These calculated values have been blurred a little, so none is exact

At the approximate HSE06 level, a F substitutional on O next to a Lu substitutional on Hf in monoclinic hafnium dioxide in P2₁/c shows a complex binding energy for (F(O)-Lu(Hf))′ formed from F(O)× + Lu(Hf)′ (positive if bound) of 0.33 eV. At the approximate HSE06 level, a Hf substitutional on Al next to an Al monovacancy in alpha-aluminium oxide (remark: v_Al can rearrange into a lower defect) shows a complex binding energy for (Hf(Al)-V(Al))′ formed from Hf(Al)• + V(Al)′′ (positive if bound) of 1.65 eV. According to approximate HSE06, a B substitutional on Ga next to a Ca substitutional on Ga in wurtzite gallium(III) nitride has a complex binding energy for (B(Ga)-Ca(Ga))× formed from B(Ga)× + Ca(Ga)× (positive if bound) of 1.25 eV. At the approximate HSE06 level, an In substitutional on Ga next to a N substitutional on O in monoclinic gallia shows a complex binding energy for (In(Ga)-N(O))× formed from In(Ga)× + N(O)× (positive if bound) of 0.27 eV. According to approximate HSE06, Zn on a lattice site next to Zn on a lattice site in c-elemental silicon has a complex binding energy for (Zn(Si)-Zn(Si))• formed from Zn(Si)× + Zn(Si)• (positive if bound) of 1.91 eV.